# ML estimates (not first-principles results)

When Ca2Mg2ThGe3O12 (I41/acd) is calculated with ML-r²SCAN, the high-frequency dielectric constant ε∞ is 3.47.